1. Rb2LiRuCl6 (space group P-3m1): ML-r²SCAN+rVV10 shifted to the HSE06 gap birefringence in the long-wavelength limit 0.033
2. Cs-Li-Y-Bi compound CsLi$_2$YBi$_2$ (space group P$\bar{3}$m1): ML-r²SCAN shifted to the HSE06 gap+SOC birefringence in the long-wavelength limit 0.230
3. SrCaMnS$_3$ (strontium calcium manganese sulfide) (space group Pnma): ML-r²SCAN shifted to the HSE06 gap birefringence in the long-wavelength limit 0.0221
4. BaLa$_2$In$_2$S$_7$ (barium lanthanum indium sulfide) (space group P4$_2$/mnm): ML-r²SCAN shifted to the HSE06 gap birefringence in the long-wavelength limit 0.0219
5. Br$_2$Cl$_6$Tc (space group C2/c): ML-r²SCAN+rVV10 shifted to the HSE06 gap birefringence in the long-wavelength limit 0.34
6. RaPtS$_3$ (radium platinum sulfide) (space group P6$_3$/mmc): ML-r²SCAN shifted to the HSE06 gap birefringence in the long-wavelength limit 0.30
7. Cs$_3$Rb$_2$KI$_6$ (cesium rubidium potassium iodide) (space group C2/m): ML-r²SCAN+rVV10 shifted to the HSE06 gap birefringence in the long-wavelength limit 0.0018
8. C34H22F4 (space group P-1): ML-r²SCAN+rVV10 shifted to the HSE06 gap birefringence in the long-wavelength limit 0.62
9. Si12H8N2NaO8As (space group P-1): ML-r²SCAN+rVV10 shifted to the HSE06 gap birefringence in the long-wavelength limit 0.119
10. RbNa6IrO6 (space group R-3m): ML-r²SCAN shifted to the HSE06 gap birefringence in the long-wavelength limit 0.125
11. Cs$_2$AgAs (cesium silver arsenide) (space group Cmcm): ML-r²SCAN+rVV10 shifted to the HSE06 gap birefringence in the long-wavelength limit 0.32
12. CrO$_6$SbTh (space group P$\bar{3}$1c): ML-r²SCAN+U shifted to the HSE06 gap birefringence in the long-wavelength limit 0.051